Output of a DFT surrogate.

Calculations on FeOBr [Pmmn] (at 300 K) with ML-r2SCAN+U+rVV10 yield an isotopically pure lattice thermal conductivity of 8.1 W/(m K).
Calculations on a P$\bar{3}$m1 AgScSe$_{2}$(10$\bar{1}$2)/Cmce Ba$_{2}$PdF$_{6}$(100) junction with ML-r2SCAN+rVV10 with HSE06 band edges yield a valence offset (film less substrate) of 2.85 eV.
Calculations on Th2Ta2O9 [C2221] with ML-DFT (r2SCAN) yield a static dielectric constant of 34.5.
Calculations on amorphous Sb54Hf46 oxide with ML-r2SCAN+rVV10 (remark: a learned potential made the glass) yield a density of 7.24 g/cm³.
With ML-DFT (r2SCAN), we obtain for tetragonal Sr$_{16}$Si$_{32}$AsP$_{7}$Pt$_{24}$ [P$\bar{4}$m2, tetragonal] a plasma frequency of 3.48 eV.
With ML-r2SCAN with hybrid band edges, we obtain for amorphous CaO on 4H-SiC (remark: a learned potential made the glass; this method failed a lab check) an electron barrier of -0.60 eV.
With ML-r2SCAN+rVV10, we obtain for ML MoSi$_{2}$N$_{4}$ contacted by Rh(111) a unrelaxed work of separation of 0.55 J/m².
Calculations on the (51-2) surface of Ca3CdGaAgTe3Se3 [Cm] with ML-r2SCAN+rVV10 yield a surface energy of 0.49 J/m².